Properties predicted by machine learning for real and hypothetical materials (not calculations)

According to ML-DFT (r2SCAN), Nb7Au in P4/mmm has a daylight transmittance of a 10 nm film of 18.4 %. At the ML-DFT (r2SCAN) level, YPd11Pt in No. 12 shows a daylight transmittance of a 10 nm film of 23.6 %. At the ML-DFT (r2SCAN) level, CsBa3Ca6La2O12 in No. 164 shows a daylight transmittance of a 10 nm film of 97 %. At the ML-DFT (r2SCAN) level, Ti2Al6Zn15 in No. 13 shows a daylight transmittance of a 10 nm film of 11.8 %. According to ML-DFT (r2SCAN), Zr3GaSN in No. 164 has a daylight transmittance of a 10 nm film of 21.7 %. According to ML-r2SCAN+rVV10, SnAg2TeSe4 in No. 23 has a daylight transmittance of a 10 nm film of 32.8 %. At the ML-DFT (r2SCAN) level, YMgPd2 in No. 225 shows a daylight transmittance of a 10 nm film of 55.6 %. According to ML-DFT (r2SCAN), FeSc8 in No. 139 has a daylight transmittance of a 10 nm film of 32.8 %.